Machine-learning estimates for known or invented materials:

[ML-r2SCAN] Mg₂N₄SbTa [#31]: ε0 − ε∞ = 6.6
[ML-r2SCAN] Cs2Cd2Mo3SeO11 [I-42d]: ε0 − ε∞ = 5.2
[ML-PBEsol+U] YRuO3 [Pnma]: ε0 − ε∞ = 10.6
[ML-r²SCAN+U and HSE06] h-FeO₃Y [#185]: ε0 − ε∞ = 12.3
[ML-r2SCAN] O₄VY [#122]: ε0 − ε∞ = 7.7
[ML-r2SCAN] Zr2N2O [P-3m1]: ε0 − ε∞ = 30.1
[ML-r2SCAN] HInO₄Zn₂ [#4]: ε0 − ε∞ = 4.8
[ML-r2SCAN] Bi₂ClLuSe₄ [#123]: ε0 − ε∞ = 35.8
[ML-r2SCAN] CaO₃Si [#61]: ε0 − ε∞ = 5.0
[ML-r2SCAN] chondrodite (F₂Mg₅O₈Si₂): ε0 − ε∞ = 4.16
[ML-r2SCAN] AlBe₂CsF₂O₃ [#155]: ε0 − ε∞ = 3.75
[ML-r²SCAN+U and HSE06] O₁₂P₃ScTiZn [#161]: ε0 − ε∞ = 8.9
[ML-r²SCAN and r²SCAN+rVV10] LiSeTeY [#14]: ε0 − ε∞ = 7.8
[ML-r²SCAN+U and HSE06] Fe₄Nb₃Ni₄O₂₄Ta [#98]: ε0 − ε∞ = 19.3
[ML-r2SCAN] BaGeO₈P₂ [#15]: ε0 − ε∞ = 5.7
[ML-r²SCAN and r²SCAN+rVV10] Lu₂O₉S₂ [#5]: ε0 − ε∞ = 4.7
[ML-r²SCAN and r²SCAN+rVV10] BiF₃Lu₂O₃ [#176]: ε0 − ε∞ = 15.4
[ML-r²SCAN and HSE06] La3MnBS7 [P63]: ε0 − ε∞ = 11.0
[ML-r²SCAN and r²SCAN+rVV10] Cl₆Cs₂RbTl [#166]: ε0 − ε∞ = 4.48
[ML-r2SCAN] Ca₂O₂₄Ti₁₁ [#1]: ε0 − ε∞ = 34.5
[ML-PBEsol+U] CaLa₃O₁₂Si₄ [#6]: ε0 − ε∞ = 10.2
[ML-r2SCAN] BLaO₅Si stillwellite [#144]: ε0 − ε∞ = 8.0
[ML-r2SCAN] AgSe₈Y₅ [#82]: ε0 − ε∞ = 16.2
[ML-r2SCAN] CsF₆Rb₂Sc [#87]: ε0 − ε∞ = 5.9